Note: every value here is a machine-learned estimate of the named method's result; none was calculated or measured. Some random noise has been added.

Q: What is the ML-estimated HSE06 neutral-interstitial binding energy for the Zn_i defect attached to the vacancy-centred Se4V cluster in Ge (Fd-3m)? A: 1.4 eV.
The ML-estimated HSE06 result for the neutral-state binding energy of substitutional Br on the Si site paired with Ga on the Ge sublattice at nearest-neighbour distance in SiGe, ordered as zinc blende (the real alloy is random) is 1.5 eV.
The ML-estimated HSE06 functional places the interstitial detachment energy (cost of moving the added interstitial far from the cluster, all species neutral) for a single Al interstitial bound to a single N3V defect in silicon at 3.05 eV.
With ML-estimated HSE06, the pairwise binding energy for O at an interstitial site directly beside an extra Sc atom between lattice sites in silicon (remark: all defects neutral) is 0.8 eV.
According to ML-estimated HSE06, the sequential binding energy (energy with which the preformed neutral cluster holds one further neutral interstitial) for a vacancy whose nearest neighbours include two Sn in germanium after capturing interstitial Pt equals 3.4 eV.
We consider a pair of adjacent defects in SiGe, ordered as zinc blende (the real alloy is random) comprising Co substituting for Ge and F occupying one Ge site, for which the ML-estimated HSE06 neutral complex binding energy is about 1.7 eV.
For the Pd_i defect bound to a cluster of two C substituted next to a vacancy in germanium, the sequential binding energy (energy with which the preformed neutral cluster holds one further neutral interstitial) at the ML-estimated HSE06 level of theory is 3.7 eV.
At the ML-estimated HSE06 level, the attachment energy (one extra neutral interstitial joining a neutral cluster, positive if bound) for a vacant site bordered by two B in substitutional positions in silicon after capturing interstitial vanadium is 3.98 eV.
The ML-estimated HSE06 result for the complex binding energy (sum of the two neutral formation energies minus that of the neutral pair) of F at a site normally held by Ge next to one Li atom in an interstitial position in Ge (Fd-3m) is 1.57 eV.
For an interstitial C atom bound to a vacant site bordered by one Be in substitutional positions in silicon (remark: all defects neutral), ML-estimated HSE06 gives the interstitial trapping energy as 5.4 eV.
The interstitial trapping energy obtained with ML-estimated HSE06 for a single Co interstitial added to a vacancy decorated with four Al on adjacent substitutional sites in silicon (remark: all defects neutral) is 2.50 eV.
The ML-estimated HSE06 data give the interstitial detachment energy (cost of moving the added interstitial far from the cluster, all species neutral) for the complex formed when the Cl interstitial joins a vacant site bordered by four Al in substitutional positions in silicon as 5.2 eV.
The ML-estimated HSE06 data give the binding energy for the C_Ge substitutional defect in the first coordination shell of the Sc_Ge substitutional defect in SiGe, ordered as zinc blende (the real alloy is random) (remark: all defects neutral) as about 0.67 eV.
For reference, the ML-estimated HSE06 interstitial trapping energy (energy before capture minus energy after, neutral charge states throughout) for the Hf_i defect held at a vacant site bordered by one Sb in substitutional positions in Ge is 2.6 eV.
For the cumulative binding energy of a vacancy decorated with one In and two Sn on adjacent substitutional sites in germanium (remark: all defects neutral), ML-estimated HSE06 yields 2.4 eV.
Note on substitutional La on the Si site directly beside substitutional Zr on the Si site in Si (Fd-3m): pair binding strength (energy by which the neutral pair lies below its separate neutral constituents) with ML-estimated HSE06 is 2.7 eV.
